# Estimates from a network trained on simulations for real and hypothetical materials

* non-crystalline Ni0.7Cu0.17Hf0.13: ML-r²SCAN (remark: a learned potential made the glass) formation energy -0.11 eV/atom
* amorphous Si60Ba27Co13 oxide: ML-r2SCAN+rVV10 (remark: a learned potential made the glass) formation energy -3.00 eV/atom
* B2O3-HfO2-Y2O3 glass (33.6 mol% B2O3 and 19.1 mol% Y2O3, balance HfO2): ML-r2SCAN+rVV10 (remark: a learned potential made the glass) formation energy -3.32 eV/atom
* Al0.56Bi0.44O1.5 glass: ML-r2SCAN+rVV10 (remark: a learned potential made the glass) formation energy -2.38 eV/atom
* Ni0.23Si0.7H0.07 glass (density 2.522 g/cm³): ML-r2SCAN+rVV10 (remark: a learned potential made the glass) formation energy 0.07 eV/atom
* non-crystalline Co0.57Ni0.21Hf0.14P0.08: ML-r²SCAN (remark: a learned potential made the glass) formation energy -0.16 eV/atom
* amorphous La64Hf27Nb9 oxide: ML-r2SCAN+rVV10 (remark: a learned potential made the glass) formation energy -3.68 eV/atom
* Ge0.09As0.21Sb0.18Te0.52 glass: ML-r2SCAN+rVV10 (remark: a learned potential made the glass) formation energy 0.06 eV/atom
* SiMgOxNy glass (Si:Mg = 77:23, O:N = 45:55): ML-r2SCAN+rVV10 (remark: a learned potential made the glass) formation energy -1.88 eV/atom
* MgLuOxNy glass (Mg:Lu = 74:26, O:N = 50:50): ML-r2SCAN+rVV10 (remark: a learned potential made the glass) formation energy -1.98 eV/atom
* Zn0.35Sn0.28In0.27Hf0.1O1.515 glass: ML-r2SCAN+rVV10 (remark: a learned potential made the glass) formation energy -1.94 eV/atom
* Ge0.08Sb0.18Te0.19Se0.55 glass: ML-r2SCAN+rVV10 (remark: a learned potential made the glass) formation energy -0.09 eV/atom
* Si0.36Ga0.26Zn0.25Sn0.13O1.62 glass: ML-r2SCAN+rVV10 (remark: a learned potential made the glass) formation energy -2.25 eV/atom
* non-crystalline Cu0.57Al0.13Ti0.12B0.18: ML-r²SCAN (remark: a learned potential made the glass) formation energy -0.09 eV/atom
* non-crystalline Co0.66Fe0.22Y0.12: ML-r²SCAN (remark: a learned potential made the glass) formation energy 0.03 eV/atom
* In0.16Ge0.03S0.81 glass: ML-r2SCAN+rVV10 (remark: a learned potential made the glass) formation energy -0.19 eV/atom
* In0.25Te0.44Se0.31 glass: ML-r2SCAN+rVV10 (remark: a learned potential made the glass) formation energy -0.27 eV/atom
* non-crystalline Fe0.44Co0.25La0.21W0.1: ML-r²SCAN (remark: a learned potential made the glass) formation energy 0.18 eV/atom
* TaAlOxNy glass (Ta:Al = 95:5, O:N = 59:41): ML-r2SCAN+rVV10 (remark: a learned potential made the glass) formation energy -2.28 eV/atom
* amorphous B45Si41Ti14 oxide: ML-r2SCAN+rVV10 (remark: a learned potential made the glass) formation energy -2.82 eV/atom
* Ba0.16C0.74H0.1 glass (density 2.943 g/cm³): ML-r2SCAN+rVV10 (remark: a learned potential made the glass) formation energy 0.12 eV/atom
* amorphous Ge25In23Se46S6: ML-r2SCAN+rVV10 (remark: a learned potential made the glass) formation energy -0.34 eV/atom
* Al0.81K0.1P0.09O1.49 glass: ML-r2SCAN+rVV10 (remark: a learned potential made the glass) formation energy -3.08 eV/atom
* Sn0.57In0.21Ga0.22O1.78 glass: ML-r2SCAN+rVV10 (remark: a learned potential made the glass) formation energy -1.80 eV/atom